Values estimated by a neural network for possibly hypothetical materials (not simulated directly):

ML-DD-r²SCANH with spin-orbit coupling predicts that GeSi8C9 (space group P3m1) has a difference between the lowest direct and fundamental band gaps (E$_{dir}$ − E$_g$) in DD-r2SCANH of 1.505 eV.
ML-r²SCAN gives hexagonal Na$_2$Sr$_2$Ti$_2$Si$_9$O$_{25}$ (space group P$\bar{6}$c2) a vibrational Helmholtz energy A$_{vib}$ at 298 K of 67 meV/atom.
ML-r²SCAN predicts that hexagonal Rb$_3$IO$_4$ (space group P6$_3$) has a vibrational Helmholtz energy A$_{vib}$ at 50 K of 40.0 meV/atom.
ML-HSEsol gives rhombohedral digallium trisulfide (space group R$\bar{3}$c) a volumetric mass density of 4.41 g/cm^3.